Surrogate-model predictions

Compound	Functional	Remark	Work of separation (WoS) [J/m^2]
Cmcm CaTi2O4(001) on Pbcn V2C(111)	ML-estimated r2SCAN+rVV10	-	2.85
I4/m Ti4O5(001) on Fm-3m Na2S(110)	ML-estimated r2SCAN+rVV10	this method failed a lab check: work of separation	0.86
hcp Tl (101̄1) on top of tetragonal Sn (100)	ML-estimated r2SCAN+rVV10	-	0.88
Fm-3m Rb2TeCl6(110) on P-4m2 InGaAs2(100) [zincblende (110)]	ML-estimated r2SCAN+rVV10	-	0.31
tetragonal ZnSnAs₂ (110) on top of cubic IrP₃ (110)	ML-estimated r2SCAN+rVV10	-	1.74
Pnma Fe3C(010) on Pna21 MgGeN2(100)	ML-estimated r2SCAN+rVV10	this method failed a lab check: work of separation	2.71
hexagonal Ru (0001) on top of rhombohedral La₄Ti₃O₁₂ (0001)	ML-estimated r2SCAN+rVV10	this method failed a lab check: work of separation	1.51
P4/nmm SmSF(001) on R-3m NaInS2(10-14)	ML-estimated r2SCAN+rVV10	-	0.84